# Neural-network predictions for possibly hypothetical materials (not calculations)

Formula, Space group, Method, Resistivity times mean free path along best axis [×10⁻¹⁶ Ω m²]
Cs4Ge9Sb13As2, I-42d, ML-r2SCAN+rVV10, 61.6
InAu₃Pt₄Sr₂, P-4m2, ML-r2SCAN, 17.8
SnInNa₂Te₄, Pmn2₁, ML-r2SCAN+rVV10, 33.0
Ni₇HfGe₂, P-3, ML-r2SCAN, 15.0
Y₉S₂, I4₁/amd, ML-r2SCAN, 39.1
CdRuW₅, P4/nmm, ML-r2SCAN, 11.2
TaCu6Ga6, Immm, ML-r2SCAN, 13.4
Mn2BeAl, P4/mmm, ML-r2SCAN, 11.5
Ag₂Sc₃Ba, P6/mmm, ML-r2SCAN, 16.5
La₃GeSe₆, Cmc2₁, ML-r2SCAN+rVV10, 52.3
Y6In8GaFe8Ag14, C2/m, ML-r2SCAN, 19.0
Al₂ZnCu₂, P-62m, ML-r2SCAN, 10.8
URuSb, P4/nmm, ML-r2SCAN, 28.2
In₄Sn₂Mg₅, Pbam, ML-r2SCAN, 10.8
Ga₃ZnTi₄, Pmm2, ML-r2SCAN, 8.9
GaFe₆B₂, Cmmm, ML-r2SCAN, 13.1
MgPt7Ge2, I4/mmm, ML-r2SCAN, 14.6
Sr₂BPd₃, P-3m1, ML-r2SCAN+rVV10, 16.7
Mo₉Rh₂S₆, P-62m, ML-r2SCAN, 17.8
ordered Ba₂Ga₀.₅In₀.₅, P2₁/m, ML-r2SCAN, 48.8
Pd₃Mn, Pmmm, ML-r2SCAN, 10.5
CuPt₃La₂Si₄, P-4m2, ML-r2SCAN, 11.3
Pt₃FeTe₈, R-3m, ML-r2SCAN+rVV10, 36.6
Ta₉S, P4/nmm, ML-r2SCAN, 8.4
Cu₂CoSc₂, I4/mmm, ML-r2SCAN, 13.2
Th₂GeC, R-3m, ML-r2SCAN, 25.9
CuPt₄Nd₂P₃, P-4m2, ML-r2SCAN, 14.1
Sn₇Ir₂La₃, Cmmm, ML-r2SCAN, 16.5
Al₂Cu₃Sr₂, C2/m, ML-r2SCAN, 11.7
Mn₅CoHf, P4/mmm, ML-r2SCAN, 15.0
CeHf3Co2Si4C2, Cc, ML-r2SCAN, 30.7
ZnLaY₂P, P4/mmm, ML-r2SCAN, 26.3